Estimates for ideal, clean interfaces

I-4 Ni3P(110) on Fd-3m Si(110) was studied in estimated r²SCAN+rVV10 (remark: this method failed a lab check: work of separation), where its interface separation energy equals 2.57 J/m^2.
Ta₂Ni(101) on SrCN₂(112̄0) was studied in estimated r²SCAN+rVV10 (remark: this method failed a lab check: work of separation), where its interface separation energy equals 1.28 J/m^2.
VH₂(110) on Rb₂SnCl₆(110) was studied in estimated r²SCAN+rVV10 (remark: this method failed a lab check: work of separation), where its interface separation energy equals 1.09 J/m^2.
Cmce Ga(100) on Fm-3m Cu(110) was studied in estimated r²SCAN+rVV10, where its interface separation energy equals 2.55 J/m^2.
Within estimated r²SCAN+rVV10, TiS₃(001) on SrF₂(110) is found to have an interface separation energy of 0.27 J/m^2.
Within estimated r²SCAN+rVV10, Fd-3m NdMg2(110) on Pnma IrSi(010) is found to have an interface separation energy of 3.27 J/m^2.
Within estimated r²SCAN+rVV10, CuS(0001) on Sb₂Te(0001) is found to have an interface separation energy of 0.74 J/m^2.
CaPtO₃(110) on LiTa₃O₈(110) was studied in estimated r²SCAN+rVV10, where its interface separation energy equals 1.93 J/m^2.
Within estimated r²SCAN+rVV10, Im-3m Cr(111) on P63/mmc Sr(10-10) is found to have an interface separation energy of 1.95 J/m^2.
Within estimated r²SCAN+rVV10, NiSi(011) on NbAs(001) is found to have an interface separation energy of 4.09 J/m^2.
Within estimated r²SCAN+rVV10, P63/mmc AgCoO2(10-10) on R-3m CuAlO2(01-12) is found to have an interface separation energy of 1.47 J/m^2.
Within estimated r²SCAN+rVV10, As(0001) on Mo(111) is found to have an interface separation energy of 2.87 J/m^2.